Formula & Method & Interface energy [J/m^2] \\
\hline
Ru2B3 on 3C-SiC(001) & ML-r2SCAN meta-GGA & 1.59 \\